| compound | space group | system | functional | remark | result |
|---|---|---|---|---|---|
| Co2Si contact to Ga2AsP (001) | - | - | ML-r²SCAN | - | specific interface energy γ_i 1.55 J/m² |
| rhombohedral Sr2Zn | R-3m | (10-11) surface | ML-r2SCAN+rVV10 | - | surface energy per unit area 0.48 J/m² |
| Na2Fe2C3Se | Pna21 | - | ML-r2SCAN+U and HSE06 | - | electronic dielectric constant 7.10 |
| RhZn2 | Fd-3m | - | ML-r²SCAN | - | estimated band-gap energy 0.00 eV |
| Tl4V2SbSe4F5 | P21/c | - | ML-r²SCAN | - | conduction-band effective mass 4.3 m₀ |
| crystalline SnRu on amorphous Al2O3 with 4.5 O/nm² between them | - | - | ML-r²SCAN | a learned potential made the glass; this method failed a lab check | WF_eff 5.23 eV |
| amorphous Ga70Mo30 oxynitride with 32% N | - | - | ML-r2SCAN+rVV10 | a learned potential made the glass | energy of formation ΔE_f -1.67 eV/atom |
| glassy AlSiON (20.2 at.% Al, 20.2 at.% Si, 36.9 at.% O and 22.6 at.% N) | - | - | ML-r²SCAN | a learned potential made the glass | per-atom formation energy -2.23 eV/atom |